CaCdF₈Mg₂ (No. 1)
functional: ML-r2SCAN + SOC
magnitude of the conduction-band spin splitting: 0.0 meV

Ac₁₂H₃₀N₄O₄ (No. 2)
functional: ML-r2SCAN + SOC
magnitude of the conduction-band spin splitting: 0.0 meV

Ge₃H₄N₆O (No. 14)
functional: ML-r2SCAN + SOC
magnitude of the conduction-band spin splitting: 0.0 meV

C₁₆H₁₄O₂S (No. 2)
functional: ML-r2SCAN + SOC
magnitude of the conduction-band spin splitting: 0.0 meV

As₂Zn (No. 33)
functional: ML-r2SCAN + SOC
magnitude of the conduction-band spin splitting: 0.2 meV

AgCd₂InS₄ (No. 8)
functional: ML-r2SCAN + SOC
magnitude of the conduction-band spin splitting: 0.0 meV

Cl₄Cs₆H₁₂Hg₂N₄ (No. 70)
functional: ML-r2SCAN + SOC
magnitude of the conduction-band spin splitting: 0.0 meV

AgAuGaSbSe₄ (No. 5)
functional: ML-r2SCAN + SOC
magnitude of the conduction-band spin splitting: 29.4 meV

Zn3SO6 (R-3)
functional: ML-r2SCAN + SOC
magnitude of the conduction-band spin splitting: 0.0 meV

CuGe₂InP₂Se₄Te₃ (No. 121)
functional: ML-r2SCAN + SOC
magnitude of the conduction-band spin splitting: 1.8 meV

Cs₂H₁₂N₆Sn (No. 147)
functional: ML-r2SCAN + SOC
magnitude of the conduction-band spin splitting: 0.0 meV

SrTe₇Y₄ (No. 8)
functional: ML-r2SCAN + SOC
magnitude of the conduction-band spin splitting: 0.1 meV